Surrogate-model predictions

zinc-blende GaP, mobile interstitial B with charge 0 / ML-predicted r2SCAN / migration enthalpy 0.86 eV
zircon (ZrSiO4), Re-on-Zr substitution next to interstitial Fe / ML-estimated HSE06 (remark: shallow levels aren't counted) / +6/+5 level relative to the VBM 0.68 eV
α-quartz SiO2, Re on Si's site next to interstitial Na / estimated HSE06 (remark: shallow levels aren't counted) / ε(+1/0) − E_V 4.88 eV
β-Ga2O3 [C2/m], Cd on Ga's site next to Sn on Ga's site / surrogate HSE06 / binding energy (positive if they attract) (Cd_Ga(+1) + Sn_Ga(+1) → Cd_Ga–Sn_Ga(+2)) -0.23 eV
wurtzite ZnO [P63mc], Zr_Zn-Co_i pair / ML-estimated HSE06 (remark: shallow levels aren't counted) / +4/+3 level, VBM-referenced 0.61 eV
Si-I, Sb on the Si sublattice with one Mn atom in an interstitial position as its nearest neighbour / surrogate HSE06 / neutral binding energy 0.2 eV
rutile SnO2, nearest-neighbor pair of a Ge atom occupying a Sn site and substitutional Be on the Sn sublattice / estimated HSE06 / binding energy (positive if they attract) (Be_Sn(+1) + Ge_Sn(0) → Be_Sn–Ge_Sn(+1)) 0.5 eV
crystalline InGaZnO4, with Ga and Zn ordered in rows, Si on Ga's site next to Sr on In's site / surrogate HSE06 / pair binding energy for a Fermi level at the valence band's top 0.05 eV